Estimated by a model fitted to DFT

surrogate HSE06 predicts that the complex formed by C incorporated on the N sublattice and P incorporated on the N sublattice in beta-Si3N4 (remark: shallow levels aren't counted) has a (-/3-) defect level above the top of the valence band of 5.71 eV. estimated HSE06 predicts that the complex formed by Li incorporated on the Mo sublattice and Y incorporated on the Mo sublattice in 2H-MoS2 in P6_3/mmc (remark: shallow levels aren't counted) has a (0/-) defect level above the top of the valence band of 0.08 eV. surrogate HSE06 predicts that the complex formed by Ti incorporated on the Zn sublattice and Ti incorporated on the Zn sublattice in ZnO (remark: shallow levels aren't counted) has a (4+/3+) defect level above the top of the valence band of 1.46 eV. surrogate HSE06 predicts that the complex formed by Mo incorporated on the Al sublattice and Si incorporated on the Al sublattice in sapphire (Al2O3) (remark: shallow levels aren't counted) has a (+/0) defect level above the top of the valence band of 5.72 eV. ML-HSE06 predicts that the complex formed by Cl incorporated on the O sublattice and W incorporated on the Hf sublattice in zircon-type HfSiO4 (remark: shallow levels aren't counted) has a (2-/3-) defect level above the top of the valence band of 6.38 eV. ML-estimated HSE06 gives the complex formed by As incorporated on the O sublattice and Hf incorporated on the Si sublattice in alpha-quartz SiO2 in P3_221 (remark: shallow levels aren't counted) a (+/0) defect level above the top of the valence band of 3.09 eV. ML-predicted HSE06 gives the complex formed by C incorporated on the O sublattice and Zn incorporated on the Ti sublattice in tetragonal SrTiO3 (remark: shallow levels aren't counted) a (4+/2+) defect level above the top of the valence band of 2 eV. ML-HSE06 gives the complex formed by Al incorporated on the Ca sublattice and Be incorporated on the Ca sublattice in CaF2 in Fm-3m (remark: shallow levels aren't counted) a (+/-) defect level above the top of the valence band of 8.03 eV.